Estimates, from a fitted model

Panel (b): CuBi0.92Sb0.08P2Se6 (#163), room-temperature ML-estimated c-axis lattice constant 21.02 Å.
Properties of R-3 Lu20Fe11
ML-estimated c lattice parameter: 24.1 ångströms